{"compound": "Zr₃GeO₈(001) covered by CrB₄(001)", "method": "ML-r2SCAN+rVV10 with HSE06 band edges", "remark": "this method failed a lab check", "ΦBn [eV]": 1.59}
{"compound": "TmN(100) covered by Ti(101̄0)", "method": "ML-r2SCAN+rVV10 with HSE06 band edges", "remark": "this method failed a lab check; 4f levels left out", "ΦBn [eV]": -0.20}
{"compound": "InGaO₃(0001) covered by NiSi(001), fit 2", "method": "ML-r2SCAN+rVV10 with HSE06 band edges", "remark": "this method failed a lab check", "ΦBn [eV]": -0.29}
{"compound": "Zn₃Mo₂O₉(001) covered by Pd₂Si(0001)", "method": "ML-r2SCAN+rVV10 with HSE06 band edges", "remark": "this method failed a lab check", "ΦBn [eV]": 1.46}
{"compound": "BaZrO₃(100) covered by MoC(101̄0)", "method": "ML-r2SCAN+rVV10 with HSE06 band edges", "remark": "this method failed a lab check", "ΦBn [eV]": 2.26}
{"compound": "RuAs₂(101) covered by IrO₂(110)", "method": "ML-r2SCAN+rVV10 with HSE06 band edges", "remark": "this method failed a lab check", "ΦBn [eV]": 0.47}
{"compound": "P21/m TaS3(10-2) on P41212 SiO2(101)", "method": "ML-r2SCAN+rVV10 with HSE06 band edges", "remark": "this method failed a lab check", "ΦBn [eV]": 3.03}
{"compound": "ZnSnSb₂(110) covered by Ti(101̄1)", "method": "ML-r2SCAN+rVV10 with HSE06 band edges", "remark": "this method failed a lab check", "ΦBn [eV]": 0.24}
{"compound": "RbBr(100) covered by Cu₂SnTe₃(010)", "method": "ML-r2SCAN+rVV10 with HSE06 band edges", "remark": "this method failed a lab check", "ΦBn [eV]": 3.00}
{"compound": "MgGeAs₂(110) covered by LaGa₂(101̄1)", "method": "ML-r2SCAN+rVV10 with HSE06 band edges", "remark": "this method failed a lab check", "ΦBn [eV]": 0.60}
{"compound": "BaS(100) covered by AcH₂(110)", "method": "ML-r2SCAN+rVV10 with HSE06 band edges", "remark": "this method failed a lab check", "ΦBn [eV]": 0.04}
{"compound": "C₃Ru(210) [P4̄m2] [diamond structure (310)] covered by Pb(110)", "method": "ML-r2SCAN+rVV10 with HSE06 band edges", "remark": "this method failed a lab check", "ΦBn [eV]": 1.44}
{"compound": "AgScSe₂(101̄0) covered by Ti₂AlC(0001)", "method": "ML-r2SCAN+rVV10 with HSE06 band edges", "remark": "this method failed a lab check", "ΦBn [eV]": 0.42}
{"compound": "GeSe(100) covered by ZrSi₂(010)", "method": "ML-r2SCAN+rVV10 with HSE06 band edges", "remark": "this method failed a lab check", "ΦBn [eV]": 0.34}
{"compound": "AlF₃(112̄0) covered by Fe₃C(010)", "method": "ML-r2SCAN+rVV10 with HSE06 band edges", "remark": "this method failed a lab check", "ΦBn [eV]": 3.15}
{"compound": "AgCl(100) covered by Au(111)", "method": "ML-r2SCAN+rVV10 with HSE06 band edges", "remark": "this method failed a lab check", "ΦBn [eV]": 1.46}
{"compound": "I4/mmm WSi2(101) on Fm-3m CaS(100), fit 2", "method": "ML-r2SCAN+rVV10 with HSE06 band edges", "remark": "this method failed a lab check", "ΦBn [eV]": 1.20}
{"compound": "Mg₂Si(111) covered by body-centered cubic W(110)", "method": "ML-r2SCAN+rVV10 with HSE06 band edges", "remark": "this method failed a lab check", "ΦBn [eV]": -0.13}
{"compound": "I41/amd YSi2(103) on P-62m SrP(10-10)", "method": "ML-r2SCAN+rVV10 with HSE06 band edges", "remark": "this method failed a lab check", "ΦBn [eV]": 0.37}
{"compound": "Pm-3n Mo3Si(100) on Pna21 ZnGeN2(100)", "method": "ML-r2SCAN+rVV10 with HSE06 band edges", "remark": "this method failed a lab check", "ΦBn [eV]": 1.14}
{"compound": "Pm-3m BaMoO3(100) on R-3m KErS2(0001), fit 4", "method": "ML-r2SCAN+rVV10 with HSE06 band edges", "remark": "this method failed a lab check; 4f levels left out", "ΦBn [eV]": 2.57}
{"compound": "ScAl₃N₄(010) [wurtzite (11-20)] covered by Cu₃Sn(100)", "method": "ML-r2SCAN+rVV10 with HSE06 band edges", "remark": "this method failed a lab check", "ΦBn [eV]": 2.46}
{"compound": "Lu₂WO₆(001) covered by CoGa(110), fit 3", "method": "ML-r2SCAN+rVV10 with HSE06 band edges", "remark": "this method failed a lab check", "ΦBn [eV]": 1.10}
{"compound": "La₂Si₂O₇(001) covered by Ti₃Al(0001)", "method": "ML-r2SCAN+rVV10 with HSE06 band edges", "remark": "this method failed a lab check", "ΦBn [eV]": 2.28}